Output of a DFT surrogate for real and hypothetical materials

* scandium germanide (ScGe₃) (Cmmm), neutral Ge vacancy, μ_Ge at the Ge-rich limit: ML-r2SCAN meta-GGA ΔEf 0.51 eV
* Zn0.3125Cd0.6875Se/AlAs0.125Sb0.875 on GaSb(001): ML-HSE06 with spin–orbit coupling (remark: this method failed a lab check) electron barrier from Zn₀.₃₁₂₅Cd₀.₆₈₇₅Se into AlAs₀.₁₂₅Sb₀.₈₇₅ 1.10 eV